A fitted model's guesses for materials that may not exist (not simulated directly).

| Crystal | Space group | Case | Theory | Remark | Result |
|---|---|---|---|---|---|
| trigonal Ti2O(0001)/orthorhombic Nb3B4(001) stack | - | - | ML-r2SCAN+rVV10 | this method failed a lab check | interface separation energy 4.59 J m-2 |
| Be8BaAs2P4 | Immm, orthorhombic | (010) facet | ML-r2SCAN+rVV10 | - | ionization potential 4.08 eV |
| In2Cd3Lu3Sr2I9 | P-1, triclinic | - | ML-r2SCAN+rVV10 | - | effective hole mass 0.71 m₀ |
| Sn3Cu3GaAl2Se9 | Pnma, orthorhombic | - | ML-DFT-r2SCAN | - | effective hole mass 1.28 m₀ |